Surrogate-model predictions

Calculations on P42/mnm V8N(100) on P4/nmm PbClF(001) with surrogate r2SCAN+rVV10 (remark: this method failed a lab check: work of separation) yield a work of separation of 1.62 J/m².

With surrogate r2SCAN+rVV10, we obtain for R-3 Mo3Te4(01-12) on Cc Cu2SiS3(010) (remark: this method failed a lab check: work of separation) a work of separation of 0.47 J/m².

With surrogate r2SCAN+rVV10, we obtain for P21/m TaSe3(10-2) on Fm-3m Co(110) a work of separation of 2.12 J/m².

With surrogate r2SCAN+rVV10, we obtain for PtTe(0001) grown on Zr5Te6(10-10) a work of separation of 0.52 J/m².

With surrogate r2SCAN+rVV10, we obtain for InBi(001) grown on Ba2OTe(001) (remark: this method failed a lab check: work of separation) a work of separation of 0.42 J/m².

Calculations on RuO2(100) grown on Cu3VSe4(110) with surrogate r2SCAN+rVV10 (remark: this method failed a lab check: work of separation) yield a work of separation of 1.04 J/m².

With surrogate r2SCAN+rVV10, we obtain for P4132 Ta3Al2C(110) on R-3m B(11-20) (remark: this method failed a lab check: work of separation) a work of separation of 4.08 J/m².

With surrogate r2SCAN+rVV10, we obtain for Ca2SiO4(010) grown on ferroelectric orthorhombic HfO2(210) a work of separation of 2.54 J/m².

Calculations on ThN(100) grown on Os(10-11) with surrogate r2SCAN+rVV10 yield a work of separation of 3.44 J/m².

With surrogate r2SCAN+rVV10, we obtain for I41/amd Mo2N(001) on F-43m YNiSb(110) (remark: this method failed a lab check: work of separation) a work of separation of 2.41 J/m².

With surrogate r2SCAN+rVV10, we obtain for Ta2AlC(0001) grown on TbHg(111) a work of separation of 3.33 J/m².

With surrogate r2SCAN+rVV10, we obtain for NbRu(110) grown on NdTe(100) a work of separation of 2.31 J/m².

Calculations on CoSn(20-21) grown on TmTl(110) with surrogate r2SCAN+rVV10 yield a work of separation of 2.2 J/m².

With surrogate r2SCAN+rVV10, we obtain for a K(110)/MnP-type PdSi(011) stack (remark: this method has passed no lab check, and failed one on pairs that react) a work of separation of 1.39 J/m².

Calculations on Rh(111) grown on RhSi(110) with surrogate r2SCAN+rVV10 yield a work of separation of 4.07 J/m².

With surrogate r2SCAN+rVV10, we obtain for an Al(111)/ZrO2(001) (tetragonal zirconia type) stack (remark: this method failed a lab check: a work of adhesion's change between two substrates) a work of separation of 1.27 J/m².

With surrogate r2SCAN+rVV10, we obtain for Ba(110) on B-ended ScB2(11−21) (aluminium diboride structure) (remark: this method has passed no lab check, and failed one on pairs that react) a work of separation of 2.31 J/m².

Calculations on CuAl(11-2) grown on Hf3Ge2(110) with surrogate r2SCAN+rVV10 yield a work of separation of 3.4 J/m².

With surrogate r2SCAN+rVV10, we obtain for P-62m Pd2Ge(10-10) on Fm-3m Au(110) a work of separation of 2.47 J/m².

With surrogate r2SCAN+rVV10, we obtain for Ge2As2Te5(0001) grown on TbPO4(100) a work of separation of 0.3 J/m².

Calculations on Fm-3m Pd(110) on P4/mbm Ta3B2(110) with surrogate r2SCAN+rVV10 yield a work of separation of 5.17 J/m².

Calculations on Cu3Sn(001) grown on InN(11-20) with surrogate r2SCAN+rVV10 (remark: this method failed a lab check: work of separation) yield a work of separation of 1.47 J/m².

With surrogate r2SCAN+rVV10, we obtain for RhSi(110) grown on RbBr(100) (remark: this method failed a lab check: work of separation) a work of separation of 0.31 J/m².

Calculations on Ga(001) grown on AcCl3(10-10) with surrogate r2SCAN+rVV10 (remark: this method failed a lab check: work of separation) yield a work of separation of 0.3 J/m².